Estimated by a model fitted to DFT

Compound, Space group, System, Method, Remark, Result
silicon, -, substitutional F on the Si sublattice next to interstitial Cu, ML-HSE06, shallow levels aren't counted, distance of the 0/-1 level below the conduction band 0.12 eV
hexagonal La2O3, P-3m1, complex of Ag substituting for La and Ti at a La site, ML-HSE06, shallow levels aren't counted, depth of the +1/0 level below the CBM 4.15 eV
monoclinic ZrO2, P21/c, substitutional niobium on the zirconium sublattice paired with tungsten replacing a zirconium atom, ML-HSE06, shallow levels aren't counted, depth of the +1/0 level below the CBM 1.43 eV
4H-SiC, P63mc, "Pt on C's site next to vanadium (V, which isn't a vacancy) on Si's site", ML-HSE, shallow levels aren't counted, transition level below conduction band (+2/+1) 2.64 eV
α-Al2O3, -, scandium on the aluminum site paired with an oxygen vacancy, surrogate HSE06, shallow levels aren't counted, transition level below conduction band (-2/-3) 0.21 eV
monoclinic Ga2O3, -, Nb on Ga's site next to interstitial Ni, ML-estimated HSE06, shallow levels aren't counted, energy of the +1/0 transition below the conduction band bottom 0.68 eV
zinc-blende CdTe, F-43m, Ga on Cd's site next to interstitial Cr, ML-HSE06, shallow levels aren't counted, transition level below conduction band (+3/+2) 1.47 eV
zinc-blende GaAs, -, B_Ga substitutional defect next to a single Ta atom replacing Ga, ML-HSE06, shallow levels aren't counted, +1/0 level below the conduction band minimum 0.45 eV
HfZrO4, Pc, "complex of Sc on the Hf site and interstitial Na, an ordered alloy", ML-predicted HSE06, shallow levels aren't counted, 0/-2 thermodynamic level below the CBM 0.09 eV
MgO, Fm-3m, K on the Mg sublattice immediately neighbouring a single Na atom replacing Mg, ML-HSE06, shallow levels aren't counted, -1/-2 transition level relative to the CBM (downward) 5.22 eV
3C-GaP, -, Cu_Ga-Ni_i complex, ML-estimated HSE06, shallow levels aren't counted, energy of the 0/-1 transition below the conduction band bottom 1.28 eV
ceria (CeO2), -, gallium replacing a cerium atom beside silver in place of one cerium atom, ML-HSE06, shallow levels aren't counted, -1/-2 transition level relative to the CBM (downward) 2.49 eV
cubic Sc2O3, Ia-3, Cr atom at an interstitial site next to interstitial Fe, surrogate HSE06, shallow levels aren't counted, +2/+1 thermodynamic level below the CBM 1.96 eV
monoclinic HfO2, -, La_Hf-N_i complex, surrogate HSE06, shallow levels aren't counted, E_C − ε(-2/-4) 1.77 eV
orthorhombic Si2N2O, -, Mo on Si's site next to a vacancy of N, ML-estimated HSE06, shallow levels aren't counted, ε(+3/+2) measured down from the conduction band edge 6.29 eV
wurtzite GaN, P63mc, single Te atom replacing N and a single O atom replacing N side by side, ML-predicted HSE06, shallow levels aren't counted, E_C − ε(+2/0) 0.08 eV
zircon-type HfSiO4, -, complex of one W atom in place of a host Si atom and C on the O sublattice at nearest-neighbour separation, ML-predicted HSE06, shallow levels aren't counted, distance of the +6/+4 level below the conduction band 5.62 eV
diamond, -, "nearest-neighbor pair of an extra, interstitial Na atom and a Li interstitial", surrogate HSE06, shallow levels aren't counted, +1/0 level below the conduction band minimum 1.92 eV
tetragonal SrTiO3, -, one Ni atom in an interstitial position with an interstitial Cl atom as its nearest neighbour, ML-predicted HSE06, shallow levels aren't counted, transition level below conduction band (+2/+1) 1.57 eV